Formula  Symmetry  System  Functional  Remark  Result
InGaAs (In content 62.5%)/HgCdS (Hg content 50%) (substrate: GaSb(110))  -  -  ML-HSE06 with spin–orbit coupling  this method failed a lab check  CBM of Hg0.5Cd0.5S relative to In0.625Ga0.375As -0.05 eV
Pt(111) deposited on Ba2Nb5O9(001), coincidence cell 2  -  -  ML-r2SCAN+rVV10  this method failed a lab check  W_sep 2.11 J/m^2
monoclinic V3Sb4  C2/m  -  ML-DFT (r2SCAN)  -  E_f -0.20 eV/atom
hexagonal magnesium cyanamide  P63/mmc  -  ML-r2SCAN+rVV10  -  shear modulus μ 30.8 GPa
orthorhombic PtGeO4(111) surface  Cmcm  -  ML-DFT (PBEsol)  -  surface formation energy 1.27 J/m^2
TmSc3O6  Ia-3  (111) surface  ML-DFT (r2SCAN)  -  surface formation energy 1.12 J/m^2
monoclinic CuBiBaSe3  P21/m  -  ML-r2SCAN+rVV10  -  electron band mass 0.37 mₑ
melt-quenched amorphous IGZO (Zn:Ga:In = 53:43:4)  -  -  ML-DFT (r2SCAN)  a learned potential made the glass  ε_s 12.2
ScNi2Se  Fm-3m  (110) surface  ML-DFT (r2SCAN)  -  work function 3.81 eV
Tl–4H-SiC(0001) interface  -  -  ML-r2SCAN with HSE06 band edges  this method failed a lab check  Schottky barrier Φ_n 1.14 eV
cubic AgNb2Mn7TiO16  Im-3  -  ML-r2SCAN+U  -  E_f -2.30 eV/atom
ferroelectric orthorhombic HfO2(100)/BAs(100)  -  -  ML-r2SCAN+rVV10 with HSE06 band edges  -  VBM of HfO2 relative to BAs -4.60 eV
Ni(100) contact to 1L MoSi2N4  -  -  ML-r2SCAN+rVV10  -  work of separation without relaxation 0.80 J/m^2
ZrN(100) contact to 1L Sb2Te3  -  -  ML-r2SCAN+rVV10 with HSE06 band edges  this method failed a lab check  Schottky barrier Φ_n -0.44 eV
triclinic BH34C28N5  P-1  -  ML-r2SCAN+rVV10  -  estimated electronic band gap 2.54 eV
melt-quenched amorphous gallium tin indium germanium oxide (Sn/(Ga+Sn+In+Ge) = 0.35, In/(Ga+Sn+In+Ge) = 0.21, Ge/(Ga+Sn+In+Ge) = 0.05)  -  -  ML-r2SCAN+rVV10  a learned potential made the glass  mass density ρ_m 6.13 g cm⁻³
tetragonal Sc4In4Tl2Te19(100) surface  P-4  -  ML-DFT (r2SCAN)  -  surface formation energy 0.19 J/m^2
RuAl(110)/IrSi(010) (MnP structure) interface  -  -  ML-r2SCAN+rVV10  this method failed a lab check  W_sep 4.19 J/m^2
triclinic magnesium metavanadate  P-1  -  ML-PBEsol+U  -  high-frequency dielectric constant ε_∞ 4.68
rhombohedral UDy6O12  R-3  -  ML-DFT (r2SCAN)  -  ε(0) 15.9
cubic SnIn4Te4  P-43n  -  ML-r2SCAN+rVV10  -  E_f -0.36 eV/atom
monoclinic Pb2GeTe2Se2  P21/m  -  ML-r2SCAN and r2SCAN+rVV10  -  ε(0) 42.6
melt-quenched amorphous N-Y (48 at.% Y, balance N)  -  -  ML-DFT (r2SCAN)  a learned potential made the glass  ΔE_form -1.68 eV/atom
orthorhombic Mn3Ti3Sb2O14  Pbca  -  ML-hybrid DFT (HSE06)  -  high-frequency dielectric constant ε_∞ 4.63